Estimates, from a fitted model

For each compound: ML-estimated ionization energy [electron volts]; ML-estimated Young's modulus E [GPa]; ML-estimated mean atomic volume [Å^3]; ML-estimated static dielectric constant; ML-estimated bulk modulus [GPa]
Sn2RuBr7, 6.27, 16.7, 32, 7.6, 11.5
TlDyZnTe3, 4.15, 43.0, 31, 18.3, 27.0
Eu3Ge2Br17, 7.04, 17.9, 34, 6.6, 14.2
Dy3TmCd9P10, 4.95, 93, 22, 21.0, 68
CH5N2SnCl3, 6.83, 14.9, 15.4, 7.1, 11.2
Ba9NiMo6O28, 6.48, 95, 14.7, 15.3, 81
GeH5N2SnBr3 (Pm-3m), 5.99, 19.0, 18.3, 10.0, 13.5
Al0.21Ga0.79As, 5.54, 110, 23, 12.4, 75